Machine-learning estimates, not calculations

{"formula": "HfO2", "sg": "No. 29", "case": "Br dopant on an O site adjacent to a Fe dopant on a Hf site", "xc": "ML-HSE06", "binding energy for Fermi level at the host's own trapped hole's level (positive if bound) [eV]": 0.24}
{"formula": "diamond cubic Si", "sg": "Fd-3m", "case": "interstitial Cr next to interstitial Fe", "xc": "surrogate HSE06", "binding energy for (Cr_i-Fe_i)^{•} formed from Cr_i^{•} + Fe_i^{×} (positive if bound) [eV]": 0.45}